Estimates, from a fitted model

compound | ML-estimated indentation hardness [GPa]
Ga2O2.88S0.12 is 12.3
Nb2.33Ge1.67 is 8.9
TaRhGe is 6.9
La2Zr3N (space group Fm-3m, No. 225) is 3.45
BaAg2SiTe3S is 1.68
Fe2SnZr (space group Fm-3m, No. 225) is 6.7
LuB6 is 25.0
AuSY is 3.31